At the ML-r²SCAN level, MnB in Pnma shows a states at Fermi level of 0.20 per eV per atom.
According to ML-r2SCAN+rVV10, Mn<sub>2</sub>NbTe<sub>6</sub> in P3<sub>1</sub>, no. 144 has a states at Fermi level of 0.41 per eV per atom.
At the ML-r²SCAN level, Al3Cu2Pd2 in C2/m shows a states at Fermi level of 0.26 per eV per atom.
According to ML-r2SCAN+rVV10, MnTa<sub>3</sub>Se<sub>8</sub> in P-6m2, no. 187 has a states at Fermi level of 0.40 per eV per atom.